Approximate values from a learned model.

amorphous Hf80Al15Co5 oxide; ML-r2SCAN+rVV10 (remark: a learned potential made the glass); formation energy per atom: -3.6 eV per atom
ordered BaSe0.5S0.5 in R-3m, substitutional C impurity at the Se site; ML-r2SCAN+rVV10 with HSE06 band edges (remark: further charges may be stable); charge-state transition level (+/0) referenced to the VBM: 1.4 eV
rhombohedral Ti5Al2C3(0001) deposited on tetragonal WO3(001); ML-r2SCAN+rVV10 (remark: this method failed a lab check); work of separation (WoS): 3.8 J m⁻²
R-3c Al2O3(0001) on F-43m AlSb(110); ML-r2SCAN+rVV10 with HSE06 band edges; valence band offset ΔEv (positive if lower in AlSb): -3.6 eV
SrAu3Bi3 in P-1; ML-r2SCAN+rVV10; bare plasma frequency ωpl: 3.4 eV
In(101) on top of B-terminated TiB2(0001); ML-r2SCAN+rVV10 (remark: this method failed a lab check); interfacial cleavage energy: 2.4 J m⁻²
a-Y11Ta10Se79; ML-r2SCAN+rVV10 (remark: a learned potential made the glass); Young's modulus E: 23 GPa
Ba2TiRuO6 (311) in Fm-3m; ML-DFT-r2SCAN; surface energy: 1.3 J m⁻²
HgAlF5 in R-3; ML-DFT-r2SCAN; static relative permittivity: 7
Mo3S4 deposited on Ge(111); ML-r2SCAN with HSE06 band edges (remark: this method failed a lab check); Schottky barrier Φn: 0.5 eV
TiCoP (010) in C2/m; ML-DFT-r2SCAN; E_vac − EF: 4.2 eV
rhombohedral Sb2Te2Se(0001) on a zinc-blende ZnTe(100) substrate; ML-r2SCAN+rVV10 with HSE06 band edges; valence band offset ΔEv (positive if lower in ZnTe): -0.3 eV
MnCo2Ir in I-4m2; ML-DFT-r2SCAN; room-temperature resistivity: 25 uOhm cm
RbGe3NbO9 in P-6c2; ML-DFT-r2SCAN; ΔEf: -2.2 eV per atom
Sc5SiSe5 in P-3c1; ML-r2SCAN+rVV10; shear modulus G: 48 GPa
Y2Zn3Si in Pmm2; ML-DFT-r2SCAN; shear modulus G: 59 GPa
interface of LaScO3 with KTaO3 on a (001) Ca0.5Pb0.5HfO3 substrate; an ML model of a dielectric-dependent hybrid + SOC (remark: this method failed a lab check); conduction band offset ΔEc (positive if lower in LaScO3): -2.5 eV
U2Pt2In in P4/mbm; ML-DFT-r2SCAN; room-temperature resistivity: 102 uOhm cm
FrAgMgS2 in Cmme; ML-r2SCAN+rVV10 (remark: without LO-TO splitting); highest-frequency Γ mode without LO–TO splitting: 383 1/cm
BiSbO4 in P21/c, (011) surface; ML-DFT-r2SCAN; ionization potential: 6.6 eV
BaPd2 in P63/mmc; ML-DFT-HSE06; predicted bandgap: 0.0 eV
amorphous Ti50Sb50 oxynitride with 7% N; ML-DFT-r2SCAN (remark: a learned potential made the glass); formation energy per atom: -2.2 eV per atom
FeZnTe2 in R3m; ML-DFT-r2SCAN; electronic part of the relative permittivity at the r²SCAN level: 10
AcCl3 in P6_3/m, substitutional Mg impurity at the Ac site, at the allowed chemical potentials that minimize its formation energy; ML-r2SCAN+rVV10 with HSE06 band edges (remark: further charges may be stable); formation energy ΔEf with the Fermi level at the center of the bandgap: 1.2 eV
Sc2SiSe (001) in I4_1/amd; ML-DFT-r2SCAN; E_vac − EF: 4.2 eV
amorphous Sc66Te28Ti6 oxynitride with 40% N; ML-DFT-r2SCAN (remark: a learned potential made the glass); formation energy per atom: -2.1 eV per atom
CsLu4Cl3O7 in P-42m, Sc on Lu's site; ML-r2SCAN with HSE06 band edges (remark: further charges may be stable); charge-state transition level (0/-) referenced to the VBM: 4.4 eV
Ga2AlP3 (001) in I-4m2; ML-r2SCAN+rVV10; surface energy: 1.3 J m⁻²
ZnBeSe2 (102) in I-42d, from the bulk band edges; ML-r2SCAN+rVV10; ionization potential: 6.1 eV
PdSbS in P2_13; ML-r2SCAN, quasi-harmonic to first order; direction-averaged linear expansion coefficient αL(300 K) computed with the r2SCAN functional: 10 ppm/°C
YF3 in P6_3/m, interstitial H atom; ML-r2SCAN with HSE06 band edges (remark: further charges may be stable); charge-state transition level (0/-) referenced to the VBM: 7.2 eV
Hf5Ir3B in P63/mcm; ML-DFT-r2SCAN; average linear thermal expansion coefficient at 300 K: 8 ppm/°C